Properties predicted by machine learning for possibly hypothetical materials (not first-principles results).

According to ML-r2SCAN, the Ir/GaAs(100) interface has a specific interfacial energy of 1.1 J m⁻².

At the ML-r2SCAN level, the ZrB2/SiGe(110) interface shows a specific interfacial energy of 1.7 J m⁻².

At the ML-r2SCAN level, the Cu2Sb/GaN(10-10) interface shows a specific interfacial energy of 1.5 J m⁻².

According to ML-r2SCAN, Tm on InGaP2(001) has a specific interfacial energy of -3.7 J m⁻².